A fitted model's guesses for real and hypothetical materials (not calculations):

With ML-r²SCAN, we obtain for NIr on a hafnium silicate substrate (remark: a learned potential made the glass; this method failed a lab check) an effective gate work function φm,eff of 4.8 eV.

Calculations on InRu on a hafnium oxide substrate with ML-r²SCAN (remark: a learned potential made the glass; this method failed a lab check) yield an effective gate work function φm,eff of 3.9 eV.

With ML-r²SCAN, we obtain for SrTi on a zirconia substrate, with 4.5 interfacial O atoms per nm² (remark: a learned potential made the glass; this method failed a lab check) an effective gate work function φm,eff of 3.5 eV.

With ML-r²SCAN, we obtain for crystalline PtC on amorphous Al2O3 with 2 O/nm² between them (remark: a learned potential made the glass; this method failed a lab check) an effective gate work function φm,eff of 5.1 eV.

Calculations on MnNb on amorphous SiO2 with ML-r²SCAN (remark: a learned potential made the glass; this method failed a lab check) yield an effective gate work function φm,eff of 4.0 eV.

With ML-r²SCAN, we obtain for Cu3Ga on an alumina substrate (remark: a learned potential made the glass; this method failed a lab check) an effective gate work function φm,eff of 4.1 eV.

Calculations on crystalline Hf3TaC4 on a zirconia substrate with ML-r²SCAN (remark: a learned potential made the glass; this method failed a lab check) yield an effective gate work function φm,eff of 4.0 eV.

Calculations on AuZr on an alumina substrate, with 2 interfacial O atoms per nm² with ML-r²SCAN (remark: a learned potential made the glass; this method failed a lab check) yield an effective gate work function φm,eff of 3.9 eV.

With ML-r²SCAN, we obtain for W3Ba on amorphous SiO2 (remark: a learned potential made the glass; this method failed a lab check) an effective gate work function φm,eff of 2.9 eV.

With ML-r²SCAN, we obtain for crystalline Zr3NbC4 on a hafnium oxide substrate, with 7 interfacial O atoms per nm² (remark: a learned potential made the glass; this method failed a lab check) an effective gate work function φm,eff of 3.8 eV.

With ML-r²SCAN, we obtain for Ru3Ca on a silica substrate (remark: a learned potential made the glass; this method failed a lab check) an effective gate work function φm,eff of 3.1 eV.

With ML-r²SCAN, we obtain for Au3Be on a hafnium oxide substrate, with 4.5 interfacial O atoms per nm² (remark: a learned potential made the glass; this method failed a lab check) an effective gate work function φm,eff of 5.1 eV.

Calculations on crystalline Be on amorphous HfSiO4 with 7 O/nm² between them with ML-r²SCAN (remark: a learned potential made the glass; this method failed a lab check) yield an effective gate work function φm,eff of 3.9 eV.

With ML-r²SCAN, we obtain for crystalline CuIr on an alumina substrate (remark: a learned potential made the glass; this method failed a lab check) an effective gate work function φm,eff of 5.1 eV.

With ML-r²SCAN, we obtain for TaCu on an alumina substrate (remark: a learned potential made the glass; this method failed a lab check) an effective gate work function φm,eff of 4.0 eV.

Calculations on ReTi on a zirconia substrate, with 4.5 interfacial O atoms per nm² with ML-r²SCAN (remark: a learned potential made the glass; this method failed a lab check) yield an effective gate work function φm,eff of 3.9 eV.